According to ML-DFT-r2SCAN, KInW2O8 in P2/c (at 300 K) has a polycrystalline lattice thermal conductivity (100 nm grain size) of 2.03 W/m·K.
According to ML-DFT-r2SCAN, Be2TeSe in I-42d (at 300 K) has a polycrystalline lattice thermal conductivity (100 nm grain size) of 16.6 W/m·K.
According to ML-DFT-r2SCAN, Cs4K2Si3Ag6S12 in Fddd (at 300 K) has a polycrystalline lattice thermal conductivity (100 nm grain size) of 0.362 W/m·K.
According to ML-r2SCAN+U, Cu2RaO4 in Cmmm, orthorhombic (at 300 K) has a polycrystalline lattice thermal conductivity (100 nm grain size) of 8.6 W/m·K.
At the ML-DFT-r2SCAN level, AuSbF6 in Fm-3m, cubic (at 300 K) shows a polycrystalline lattice thermal conductivity (100 nm grain size) of 0.87 W/m·K.
At the ML-DFT-r2SCAN level, Hf2Ge2TeBr8Cl6 in R3 (at 300 K) shows a polycrystalline lattice thermal conductivity (100 nm grain size) of 0.332 W/m·K.
At the ML-DFT-r2SCAN level, Co2BaO4 in Fd-3m, cubic (at 300 K) shows a polycrystalline lattice thermal conductivity (100 nm grain size) of 8.4 W/m·K.
According to ML-DFT-r2SCAN, Cu3LaS3 in P-31m, trigonal (at 300 K) has a polycrystalline lattice thermal conductivity (100 nm grain size) of 1.12 W/m·K.
At the ML-r2SCAN+U level, Cr4Zn6Nb3Sc3O24 in P-43m, cubic (at 300 K) shows a polycrystalline lattice thermal conductivity (100 nm grain size) of 4.04 W/m·K.
At the ML-r2SCAN+rVV10 level, Be3Te2Se in Cc (at 300 K) shows a polycrystalline lattice thermal conductivity (100 nm grain size) of 14.7 W/m·K.
At the ML-r2SCAN+rVV10 level, ScSBr in Pnma, orthorhombic (at 300 K) shows a polycrystalline lattice thermal conductivity (100 nm grain size) of 2.93 W/m·K.
According to ML-DFT-r2SCAN, Cs2TeO3 in P321, trigonal (at 300 K) has a polycrystalline lattice thermal conductivity (100 nm grain size) of 0.52 W/m·K.
At the ML-r2SCAN+U level, SrBeP2O7 in P21/c (at 300 K) shows a polycrystalline lattice thermal conductivity (100 nm grain size) of 2.19 W/m·K.
At the ML-r2SCAN+rVV10 level, Ba5SrTe6 in C2/m (at 300 K) shows a polycrystalline lattice thermal conductivity (100 nm grain size) of 3.61 W/m·K.
At the ML-DFT-r2SCAN level, Mo2LiYO8 in C2/m, monoclinic (at 300 K) shows a polycrystalline lattice thermal conductivity (100 nm grain size) of 1.53 W/m·K.
According to ML-DFT-r2SCAN, LaOF in P4/nmm, tetragonal (at 300 K) has a polycrystalline lattice thermal conductivity (100 nm grain size) of 4.8 W/m·K.
At the ML-DFT-r2SCAN level, MgDyNaSe3 in P21/c, monoclinic (at 300 K) shows a polycrystalline lattice thermal conductivity (100 nm grain size) of 1.12 W/m·K.
According to ML-DFT-r2SCAN, YLaO4 in C2/c, monoclinic (at 300 K) has a polycrystalline lattice thermal conductivity (100 nm grain size) of 4.5 W/m·K.
According to ML-r2SCAN+U, NiCaMg6O8 in P4/mmm, tetragonal (at 300 K) has a polycrystalline lattice thermal conductivity (100 nm grain size) of 8.6 W/m·K.
According to ML-r2SCAN+U, CoTiSbO6 in I4/mcm (at 300 K) has a polycrystalline lattice thermal conductivity (100 nm grain size) of 6.2 W/m·K.
According to ML-DFT-r2SCAN, Mg2NbN3 in P21/c (at 300 K) has a polycrystalline lattice thermal conductivity (100 nm grain size) of 5.1 W/m·K.
At the ML-DFT-r2SCAN level, HfScAgS4 in Imma, orthorhombic (at 300 K) shows a polycrystalline lattice thermal conductivity (100 nm grain size) of 1.67 W/m·K.
According to ML-DFT-r2SCAN, TaAlBa4O8 in P-1, triclinic (at 300 K) has a polycrystalline lattice thermal conductivity (100 nm grain size) of 1.60 W/m·K.
According to ML-DFT-r2SCAN, Mg5BaGe3 in P-3m1, trigonal (at 300 K) has a polycrystalline lattice thermal conductivity (100 nm grain size) of 1.44 W/m·K.
According to ML-r2SCAN+rVV10, InBiPbCl6 in P-31c, trigonal (at 300 K) has a polycrystalline lattice thermal conductivity (100 nm grain size) of 0.421 W/m·K.
According to ML-DFT-r2SCAN, Ga11Eu3GeB12O41 in Cmc21, orthorhombic (at 300 K) has a polycrystalline lattice thermal conductivity (100 nm grain size) of 2.83 W/m·K.
At the ML-DFT-r2SCAN level, ErZn7BH20 in I222 (at 300 K) shows a polycrystalline lattice thermal conductivity (100 nm grain size) of 1.27 W/m·K.
At the ML-DFT-r2SCAN level, ZnGeAsP in Cc, monoclinic (at 300 K) shows a polycrystalline lattice thermal conductivity (100 nm grain size) of 7.6 W/m·K.
According to ML-r2SCAN+U, V3CaO5 in Cmcm, orthorhombic (at 300 K) has a polycrystalline lattice thermal conductivity (100 nm grain size) of 7.8 W/m·K.
According to ML-r2SCAN+rVV10, ordered InSb0.5P0.5 in Ibam, orthorhombic (at 300 K) has a polycrystalline lattice thermal conductivity (100 nm grain size) of 4.02 W/m·K.
At the ML-r2SCAN+rVV10 level, Dy3SrRb3Te8 in Fmm2, orthorhombic (at 300 K) shows a polycrystalline lattice thermal conductivity (100 nm grain size) of 0.79 W/m·K.
According to ML-r2SCAN+U, SnNiBa2F9 in R-3m, rhombohedral (at 300 K) has a polycrystalline lattice thermal conductivity (100 nm grain size) of 0.93 W/m·K.